Machine-learning estimates for materials that may not exist (not simulated directly)

AlₓGa₁₋ₓSb (x = 0.125)/gallium arsenide heterojunction on GaAs(001) | ML-HSE06 with spin–orbit coupling (remark: this method failed a lab check) | electron barrier from the first layer into the second -0.14 eV
InₓGa₁₋ₓAs (x = 0.75)/MgS₁₋ₓSeₓ (x = 0.0625) heterojunction on ZnSe(110) | ML-HSE06 with spin–orbit coupling (remark: this method failed a lab check) | electron barrier from the first layer into the second 1.03 eV
GaAs₁₋ₓPₓ (x = 0.875)/InₓGa₁₋ₓP (x = 0.375) heterojunction on GaP(001) | ML-HSE06 with spin–orbit coupling (remark: this method failed a lab check) | electron barrier from the first layer into the second -0.11 eV
indium arsenide/InₓAl₁₋ₓSb (x = 0.25) heterojunction on CdS₀.₁₂₅Se₀.₈₇₅(110) | ML-HSE06 with spin–orbit coupling (remark: this method failed a lab check) | electron barrier from the first layer into the second 1.28 eV